Estimates for ideal, clean interfaces

R-3m Ti5Al2C3(0001) on I4/mmm La2BiO2(103) by ML-estimated r2SCAN+rVV10 => work of separation 2.47 J m-2
FeS₂ (100) deposited on CaTiO₃ (010) by ML-estimated r2SCAN+rVV10 => work of separation 0.88 J m-2
Co₂FeAl (110) deposited on Cs₂PtCl₆ (110) by ML-estimated r2SCAN+rVV10 (remark: this method failed a lab check: work of separation) => work of separation 0.74 J m-2
Cr (110) deposited on Hf₃Ge₂ (100) by ML-estimated r2SCAN+rVV10 => work of separation 3.37 J m-2
film of Ir (111) on trigonal boria-structured B₂O₃ (011̄1) by ML-estimated r2SCAN+rVV10 (remark: this method failed a lab check: a work of adhesion's change between two substrates) => work of separation 0.48 J m-2
Hf₂Ge (112) deposited on HfMo₂ (111) by ML-estimated r2SCAN+rVV10 => work of separation 5.43 J m-2
R-3m LiPb(10-11) on P4/mmm K2PdCl4(001) by ML-estimated r2SCAN+rVV10 (remark: this method failed a lab check: work of separation) => work of separation 1.24 J m-2
V₃B₂ (201) deposited on BaZrO₃ (110) by ML-estimated r2SCAN+rVV10 (remark: this method failed a lab check: work of separation) => work of separation 2.57 J m-2